Approximate values from a learned model:

formula  symmetry  functional  transverse elastic wave velocity v_t [km/s]
AgNb2Se4S2  C2/m, #12  ML-r2SCAN+rVV10  1.8
CsZn2(BO3)Cl2  R32  ML-DFT-r2SCAN  2.0
Al39Cu8Au6  Fm-3c  ML-DFT-r2SCAN  3.2
Y5Cu13O15  P21/c  ML-DFT-r2SCAN  2.2